# Output of a DFT surrogate for known or invented materials (not first-principles results)

Pt3Cu deposited on a-HfSiO4 | ML-r²SCAN (remark: a learned potential made the glass; this method failed a lab check) | Φ_m,eff 5.24 eV
crystalline Zr3MoN4 deposited on a-HfO2 | ML-r²SCAN (remark: a learned potential made the glass; this method failed a lab check) | Φ_m,eff 3.48 eV
crystalline VWC2 deposited on a-ZrO2 | ML-r²SCAN (remark: a learned potential made the glass; this method failed a lab check) | Φ_m,eff 4.26 eV
crystalline Ag3Pt on amorphous HfSiO4 | ML-r²SCAN (remark: a learned potential made the glass; this method failed a lab check) | Φ_m,eff 4.80 eV
crystalline Mo3AlN4 deposited on a-HfO2 | ML-r²SCAN (remark: a learned potential made the glass; this method failed a lab check) | Φ_m,eff 3.79 eV
Mo3Mg on amorphous HfSiO4 | ML-r²SCAN (remark: a learned potential made the glass; this method failed a lab check) | Φ_m,eff 3.78 eV
Ga3Be deposited on a-ZrO2, with 4.5 interfacial O atoms per nm² | ML-r²SCAN (remark: a learned potential made the glass; this method failed a lab check) | Φ_m,eff 4.04 eV
crystalline NbTaN2 deposited on a-ZrO2 | ML-r²SCAN (remark: a learned potential made the glass; this method failed a lab check) | Φ_m,eff 3.89 eV
Y3La deposited on a-SiO2 | ML-r²SCAN (remark: a learned potential made the glass; this method failed a lab check) | Φ_m,eff 3.21 eV
WMo deposited on a-Al2O3 | ML-r²SCAN (remark: a learned potential made the glass; this method failed a lab check) | Φ_m,eff 4.00 eV
Pt3Os deposited on a-ZrO2, with 4.5 interfacial O atoms per nm² | ML-r²SCAN (remark: a learned potential made the glass; this method failed a lab check) | Φ_m,eff 5.53 eV
Mn3Ba on amorphous ZrO2 | ML-r²SCAN (remark: a learned potential made the glass; this method failed a lab check) | Φ_m,eff 3.55 eV
crystalline Ta3ZrC4 on amorphous HfO2 | ML-r²SCAN (remark: a learned potential made the glass; this method failed a lab check) | Φ_m,eff 3.89 eV
crystalline AuNb deposited on a-Al2O3 | ML-r²SCAN (remark: a learned potential made the glass; this method failed a lab check) | Φ_m,eff 4.33 eV
MoSi on amorphous HfSiO4 | ML-r²SCAN (remark: a learned potential made the glass; this method failed a lab check) | Φ_m,eff 4.39 eV
crystalline HfWC2 deposited on a-ZrO2 | ML-r²SCAN (remark: a learned potential made the glass; this method failed a lab check) | Φ_m,eff 3.90 eV
PdSi on amorphous Al2O3 with 2 O/nm² between them | ML-r²SCAN (remark: a learned potential made the glass; this method failed a lab check) | Φ_m,eff 4.38 eV
Al3Mg deposited on a-ZrO2 | ML-r²SCAN (remark: a learned potential made the glass; this method failed a lab check) | Φ_m,eff 3.58 eV
crystalline Mo3AlC4 deposited on a-HfSiO4, with 7 interfacial O atoms per nm² | ML-r²SCAN (remark: a learned potential made the glass; this method failed a lab check) | Φ_m,eff 4.52 eV
TiAu deposited on a-ZrO2 | ML-r²SCAN (remark: a learned potential made the glass; this method failed a lab check) | Φ_m,eff 3.88 eV
LuTa deposited on a-HfO2 | ML-r²SCAN (remark: a learned potential made the glass; this method failed a lab check) | Φ_m,eff 3.33 eV
Sb deposited on a-ZrO2, with 4.5 interfacial O atoms per nm² | ML-r²SCAN (remark: a learned potential made the glass; this method failed a lab check) | Φ_m,eff 4.83 eV
TaOs deposited on a-HfO2 | ML-r²SCAN (remark: a learned potential made the glass; this method failed a lab check) | Φ_m,eff 3.94 eV
crystalline Ti3MoN4 deposited on a-HfO2 | ML-r²SCAN (remark: a learned potential made the glass; this method failed a lab check) | Φ_m,eff 3.76 eV
crystalline WTiN2 deposited on a-HfO2 | ML-r²SCAN (remark: a learned potential made the glass; this method failed a lab check) | Φ_m,eff 3.77 eV
RuSc deposited on a-HfSiO4 | ML-r²SCAN (remark: a learned potential made the glass; this method failed a lab check) | Φ_m,eff 3.84 eV
BiTl deposited on a-HfO2 | ML-r²SCAN (remark: a learned potential made the glass; this method failed a lab check) | Φ_m,eff 4.10 eV
WV deposited on a-Al2O3 | ML-r²SCAN (remark: a learned potential made the glass; this method failed a lab check) | Φ_m,eff 3.94 eV
largely disordered Os3Hf deposited on a-HfO2 | ML-r²SCAN (remark: a learned potential made the glass; this method failed a lab check) | Φ_m,eff 4.12 eV
crystalline ZrAlN2 deposited on a-ZrO2 | ML-r²SCAN (remark: a learned potential made the glass; this method failed a lab check) | Φ_m,eff 3.52 eV
crystalline W3Nb deposited on a-HfO2, with 2 interfacial O atoms per nm² | ML-r²SCAN (remark: a learned potential made the glass; this method failed a lab check) | Φ_m,eff 3.96 eV